1. InGaP₂(001) with an YSb overlayer: ML-DFT (r2SCAN) interface energy E_int -0.01 J m-2
2. Ge(100) with a TiRe overlayer: ML-DFT (r2SCAN) interface energy E_int 0.52 J m-2
3. c-BN(001) with a La overlayer: ML-DFT (r2SCAN) interface energy E_int 1.87 J m-2
4. WP2 on Ge(111): ML-DFT (r2SCAN) interface energy E_int 1.44 J m-2
5. Si(111) with a Lu overlayer, with Zr segregation: ML-DFT (r2SCAN) interface energy E_int -1.48 J m-2
6. GaSb(110) with an YAu overlayer: ML-DFT (r2SCAN) interface energy E_int -0.18 J m-2
7. GaP(100) with an YSn₃ overlayer: ML-DFT (r2SCAN) interface energy E_int 0.17 J m-2
8. Si(110) with a TiNi overlayer, with Sb segregation: ML-DFT (r2SCAN) interface energy E_int 0.15 J m-2